Machine-learning estimates, not calculations

Formula, Method, Remark, Interface separation energy [J m-2]
Mo(100) on top of HfO2(010) [Pbca], estimated r2SCAN+rVV10, this method failed a lab check: work of separation, 2.53